Estimated by a model fitted to DFT

## Pnma NiGe(101) on Cmcm ScSi(010)
surrogate r2SCAN+rVV10 results
work of separation: 2.75 J/m²

## RuAl(110) on Mo2N(001) (anti-anatase structure)
surrogate r2SCAN+rVV10 results
remark: this method has passed no lab check, and failed one on pairs that react
work of separation: 3.77 J/m²

## film of KI (110) [Fm-3m] on SrGd<sub>2</sub>O<sub>4</sub> (001) [Pnma]
surrogate r2SCAN+rVV10 results
work of separation: 0.41 J/m²

## Au (001) on SrF<sub>2</sub> (111)
surrogate r2SCAN+rVV10 results
remark: this method failed a lab check: a work of adhesion's change between two substrates
work of separation: 0.48 J/m²

## film of Zr (10-10) [P6<sub>3</sub>/mmc] on LaCu<sub>2</sub> (0001) [P6/mmm]
surrogate r2SCAN+rVV10 results
work of separation: 3.28 J/m²

## film of ScGe (001) [Cmcm] on Na (110) [Im-3m]
surrogate r2SCAN+rVV10 results
work of separation: 0.81 J/m²

## film of Co<sub>2</sub>B (101) [I4/mcm] on YCo<sub>5</sub> (10-10) [P6/mmm]
surrogate r2SCAN+rVV10 results
work of separation: 3.77 J/m²

## film of HgPo (100) [Fm-3m] on Cu<sub>3</sub>Ge (001) [Pmmn]
surrogate r2SCAN+rVV10 results
work of separation: 1.32 J/m²

## film of PdCoO<sub>2</sub> (0001) [R-3m] on NiSi<sub>2</sub> (111) [Fm-3m]
surrogate r2SCAN+rVV10 results
work of separation: 4.9 J/m²

## film of Hf (10-11) [P6<sub>3</sub>/mmc] on Cs (110) [Im-3m]
surrogate r2SCAN+rVV10 results
work of separation: 0.75 J/m²

## film of Mo<sub>3</sub>Ga (110) [Pm-3n] on LiF (100) [Fm-3m]
surrogate r2SCAN+rVV10 results
remark: this method failed a lab check: work of separation
work of separation: 0.88 J/m²

## film of Li (110) [Im-3m] on CaNb<sub>2</sub>O<sub>4</sub> (010) [Pbcm]
surrogate r2SCAN+rVV10 results
remark: this method failed a lab check: work of separation
work of separation: 0.79 J/m²

## Im-3m Li(111) on Fm-3m Al(110)
surrogate r2SCAN+rVV10 results
work of separation: 1.65 J/m²

## film of Rh (111) [Fm-3m] on ThRh<sub>3</sub> (111) [Pm-3m]
surrogate r2SCAN+rVV10 results
work of separation: 4.12 J/m²

## film of TiSe (10-10) [P6<sub>3</sub>/mmc] on WN (0001) [P-6m2]
surrogate r2SCAN+rVV10 results
work of separation: 3.24 J/m²

## I4/mcm V5Si3(110) on Pm-3m YZn(100)
surrogate r2SCAN+rVV10 results
work of separation: 3.41 J/m²